Rough figures, taken from calculations and perturbed at random

[approximate HSE06] α-Al2O3, Zn_Al substitutional defect paired with C on the O sublattice at nearest-neighbour distance (remark: C_O–Zn_Al(+5) may not be converged; the host may rearrange around C_O–Zn_Al(+5); C_O(+6) may not be converged): complex binding energy for total charge +5 = 3.46 eV